Machine-learning estimates, not calculations

Formula & Symmetry & System & Theory & Remark & Result \\
\hline
Ga2O3 & C2/m & Ta migration by the interstitial mechanism, β-phase, charge +2 & surrogate HSE06 & - & migration barrier 1.24 eV \\
Ge & Fd-3m & Cr migration by the vacancy mechanism, diamond-cubic, on Ge's site, paired with a vacancy of Ge, charge +1 & ML-HSE06 & - & migration barrier 1.11 eV \\
silicon & - & one Hf atom in place of a host Si atom in the first coordination shell of Pt substituting for Si & surrogate HSE06 & - & binding energy when E_F lies at the conduction band's bottom 0.51 eV \\
β-Si3N4 & - & complex of substitutional gallium on the silicon sublattice and hafnium substituting for silicon & surrogate HSE06 & - & neutral complex dissociation energy 0.08 eV \\
monoclinic HfO2 & - & nearest-neighbour pair of Na occupying one Hf site and F substituting for O & surrogate HSE06 & shallow levels aren't counted & transition level above valence band (+1/0) 0.61 eV \\
cubic diamond (C) & - & C interstitial with a single Au atom replacing C as its nearest neighbour & ML-estimated HSE06 & shallow levels aren't counted & position of the +1/0 level above the VBM 1.78 eV \\
SnO & - & diffusing N interstitials in charge state 0, tetragonal & ML-HSE06 & - & migration barrier 1.32 eV \\
zinc-blende AlAs & - & Zn_int [+2] & ML-estimated r2SCAN & - & migration barrier 0.53 eV \\
rutile SnO2 & - & Mo interstitial, q = +4 & ML-predicted HSE06 & - & activation energy for migration 1.44 eV \\
YOF & R-3m & Ti migration by the interstitial mechanism, rhombohedral, charge +4 & ML-r2SCAN & - & long-range migration barrier 2.24 eV \\
4H-SiC & - & yttrium on the silicon site paired with a Be_i interstitial & surrogate HSE06 & - & binding energy (positive if they attract) (between neutral defects) 2.28 eV \\
θ-Al2O3 & - & fluorine substituting for oxygen paired with a nickel atom at an interstitial site & ML-HSE06 & shallow levels aren't counted & +2/+1 thermodynamic level (from VBM) 2.79 eV \\